Machine-learning estimates for possibly hypothetical materials.

amorphous S81Sb9Si10
functional: ML-r2SCAN+D3
remark: a learned potential made the glass
energy of formation: -0.17 eV atom⁻¹

amorphous GeSiSbS (atomic ratio Ge:Si:Sb:S = 12:11:8:69)
functional: ML-r2SCAN+D3
remark: a learned potential made the glass
energy of formation: -0.35 eV atom⁻¹

amorphous Ge24.6Al12.7O51.4N11.3
functional: ML-r²SCAN
remark: a learned potential made the glass
energy of formation: -2.11 eV atom⁻¹

amorphous Si30.8Ta4.1Y2.2O38.4N24.5
functional: ML-r²SCAN
remark: a learned potential made the glass
energy of formation: -2.13 eV atom⁻¹